Rb3GePSe7 (space group #2), substitutional N impurity at the Se site, at the allowed chemical potentials that minimize its formation energy by ML-r2SCAN+rVV10 with HSE06 band edges (remark: further charges may be stable) => defect formation energy ΔH_D,q (q = 0, E_F = E_V) 2.61 eV